A fitted model's guesses for possibly hypothetical materials:

ML-DFT-r2SCAN gives the (010) surface of BiYH2O2 [Pmc21] an ionization potential of 5.3 eV.

ML-DFT-HSE06 gives Ca₂₄CoZr₅O₃₆ [P1̄, no. 2] a predicted band gap of 3.1 eV.

ML-DFT-r2SCAN gives VFeC4 [I4/mmm] a plasma frequency of 3.2 eV.

ML-r²SCAN+rVV10 with HSE06 band edges gives a MAX-phase Ti₂AlN (0001)/rhombohedral Al₂O₃ (0001) Schottky contact (remark: this method failed a lab check) an electron barrier of 3.6 eV.